Values estimated by a neural network for possibly hypothetical materials (not calculations).

With ML-r2SCAN, we obtain for glassy Si–Mg–O–N (22.3 at.% Si, 17.5 at.% Mg, 55.9 at.% O and 4.2 at.% N) (remark: a learned potential made the glass) a static dielectric constant ε0 of 6.97.

With ML-r2SCAN+U, we obtain for Li3MgFe2(PO4)3 (space group C2/c) a heat of formation of -2.49 eV per atom.

With ML-r2SCAN, we obtain for YSiNbO6 (space group Pban) a heat of formation of -3.26 eV per atom.

With ML-r2SCAN, we obtain for the (10-14) surface of Sc2SbS (space group P6_3/mmc) an E_vac − EF of 3.46 eV.